crystal  symmetry  system  theory  remark  result
KV2PO8  C2/m  -  ML-r2SCAN  -  effective mass of a hole (m*h) 3 m0
NiAuF₅  C2/c  -  ML-HSE06  -  electronic contribution to the dielectric constant 2.7
(011) RuSi surface  Pnma  -  ML-r2SCAN  -  electron work function 4.7 eV
RhSn on α-Ga2O3(0001)  -  -  ML-r2SCAN with HSE06 band edges  this method failed a lab check  Schottky barrier Φn 1.6 eV
Sr₃MoN₄  Pmn2₁  C substituting for N  ML-r2SCAN with HSE06 band edges  further charges may be stable  trap level Et − Ev (0/−) 1.5 eV
CaC₂  I4/mmm  O substituting for C, in the growth regime where the defect forms most readily  ML-r2SCAN with HSE06 band edges  further charges may be stable  defect formation energy E^f for a mid-gap Fermi level 1.3 eV
monolayer WSi₂N₄ supported on Cr(110)  -  -  ML-r2SCAN+rVV10  -  unrelaxed work of adhesion 1.0 J/m2
monolayer ZrNCl supported on AuIn₂(111)  -  -  ML-r2SCAN+rVV10 with HSE06 band edges  this method failed a lab check  Schottky barrier Φn 0.2 eV
(001) LaZrCo surface  P4/nmm  -  ML-r2SCAN  -  electron work function 2.5 eV
amorphous HfO₂ covered by crystalline TiVZr₂, with 7 O/nm² at the interface  -  -  ML-r2SCAN  a learned potential made the glass  unrelaxed W_sep 3.2 J/m2
amorphous HfO₂ covered by crystalline Ni₃Au  -  -  ML-r2SCAN  a learned potential made the glass; this method failed a lab check  eWF 4.7 eV
a-Si₀.₆₆Y₀.₂₃Ga₀.₁₁O₁.₀₇₃N₀.₅₀₅  -  -  ML-r2SCAN with HSE06's shift  a learned potential made the glass; this method failed a lab check  predicted Tauc optical gap 4.9 eV
Ba₅Au₂O₈  I4/mmm  -  ML-r2SCAN  -  average electron effective mass 0.7 m0
Tl₂Fe₂Cl₇  Imma  -  ML-HSE06  -  predicted bandgap 1.7 eV
CaMg4O5  Pnnm  (110) surface  ML-r2SCAN  -  valence band maximum below the vacuum level 4.5 eV
amorphous ZrO₂ covered by crystalline NiRu, with 2 O/nm² at the interface  -  -  ML-r2SCAN  a learned potential made the glass  unrelaxed W_sep 2.0 J/m2